{"compound": "BiAlTeCl4", "space_group": "I-4", "method": "ML-r²SCAN", "ε∞ (r2SCAN)": 4.14}
{"compound": "Sr6RuN5", "space_group": "Cmcm", "method": "ML-HSE06", "ion-clamped dielectric constant": 5.84}
{"compound": "CaTaAl₅Si₂O₁₅", "space_group": "C222₁, orthorhombic", "method": "ML-r²SCAN", "ion-clamped dielectric constant": 3.04}
{"compound": "Y₃Mn₃InO₁₀", "space_group": "P1̄, triclinic", "method": "ML-HSE06", "ion-clamped dielectric constant": 5.10}